Surrogate-model predictions

At the surrogate r2SCAN+rVV10 level, Fm-3m Co(110) on P212121 GeF2(101) (remark: this method failed a lab check: work of separation) shows a work of interfacial separation of 1.51 J m-2.

According to surrogate r2SCAN+rVV10, hexagonal NaO(10$\bar{1}$0) deposited on rhombohedral Ba$_{2}$BiSbO$_{6}$(11$\bar{2}$0) has a work of interfacial separation of 1.34 J m-2.

According to surrogate r2SCAN+rVV10, Fm-3m Au(111) on I4/mmm PbF4(001) (remark: this method failed a lab check: work of separation) has a work of interfacial separation of 0.81 J m-2.

At the surrogate r2SCAN+rVV10 level, cubic Pd(100) deposited on cubic Ti$_{3}$AlN(100) shows a work of interfacial separation of 4.62 J m-2.

According to surrogate r2SCAN+rVV10, cubic NbO(100) deposited on cubic LiI(100) (remark: this method failed a lab check: work of separation) has a work of interfacial separation of 0.78 J m-2.

According to surrogate r2SCAN+rVV10, orthorhombic Sr$_{2}$Ge(001) deposited on orthorhombic SrCaGe(001) has a work of interfacial separation of 1.44 J m-2.

At the surrogate r2SCAN+rVV10 level, cubic Ca(111) deposited on trigonal Ti$_{6}$O(0001) shows a work of interfacial separation of 2.19 J m-2.

According to surrogate r2SCAN+rVV10, cubic LaPd$_{3}$(110) deposited on monoclinic Ga$_{2}$O$_{3}$(100) (remark: this method failed a lab check: work of separation) has a work of interfacial separation of 1.5 J m-2.

At the surrogate r2SCAN+rVV10 level, P-6m2 MoP(0001) on Pm-3m FeNi3(111) shows a work of interfacial separation of 4.86 J m-2.

At the surrogate r2SCAN+rVV10 level, tetragonal Mo$_{2}$B(211) deposited on cubic C(110) (remark: this method failed a lab check: work of separation) shows a work of interfacial separation of 5.22 J m-2.

At the surrogate r2SCAN+rVV10 level, cubic LiBr(100) deposited on rhombohedral CdCl$_{2}$(0001) shows a work of interfacial separation of 0.17 J m-2.

At the surrogate r2SCAN+rVV10 level, the interface between Sn(100) and Ta$_{2}$B(101) (remark: this method has passed no lab check, and failed one on pairs that react) shows a work of separation (WoS) of 2.96 J m-2.